Estimates for ideal, clean interfaces

Q: What does ML-estimated r²SCAN+rVV10 give for Pm-3m BaMoO3(110) on R-3m RbLuS2(0001) (remark: this method failed a lab check: work of separation)?
A: The work of separation is 0.26 J/m².

Task: estimate the ML-estimated r²SCAN+rVV10 result for cubic La(111) with a ThN(111) overlayer.
Answer: work of separation 2.54 J/m²

Q: What does ML-estimated r²SCAN+rVV10 give for Pm-3m BaNbO3(100) on Pm-3m SrMg(100)?
A: The work of separation is 2.34 J/m².

Q: What does ML-estimated r²SCAN+rVV10 give for CaF2(110) with an orthorhombic BaTiO3(010) overlayer?
A: The work of separation is 1.2 J/m².

Q: What does ML-estimated r²SCAN+rVV10 give for Ca(111) on CoSi(110) (FeSi structure) (remark: this method has passed no lab check, and failed one on pairs that react)?
A: The work of separation is 2.45 J/m².

Q: What does ML-estimated r²SCAN+rVV10 give for P-3m1 PtSe2(0001) on Pm-3m TmTl(100)?
A: The work of separation is 2.59 J/m².

Q: What does ML-estimated r²SCAN+rVV10 give for CuInS2(110) with an Ag(100) overlayer (remark: this method failed a lab check: work of separation)?
A: The work of separation is 1.11 J/m².

Q: What does ML-estimated r²SCAN+rVV10 give for P42/nmc ZrO2(101) on I41/amd CaCrO4(100)?
A: The work of separation is 1.04 J/m².

Q: What does ML-estimated r²SCAN+rVV10 give for V(110) with a Mo3Ga(110) overlayer?
A: The work of separation is 5.4 J/m².

Task: estimate the ML-estimated r²SCAN+rVV10 result for KBr(100) with a NiSi(001) overlayer (remark: this method failed a lab check: work of separation).
Answer: work of separation 0.42 J/m²

Task: estimate the ML-estimated r²SCAN+rVV10 result for CuZn(110) on top of B-terminated CuAl2-type W2B(001) (remark: this method has passed no lab check, and failed one on pairs that react).
Answer: work of separation 2.99 J/m²

Q: What does ML-estimated r²SCAN+rVV10 give for Cmcm NiB(110) on Fd-3m Ge(111) (remark: this method failed a lab check: work of separation)?
A: The work of separation is 2.35 J/m².